Crystal	Functional	Remark	Hole barrier from the first layer into the second [eV]
InAlAs (62.5% In)/AlGaAs (25% Al) heterostructure, (001) orientation, at the in-plane lattice constant of InP	ML-HSE06+SOC	this method failed a lab check	-0.20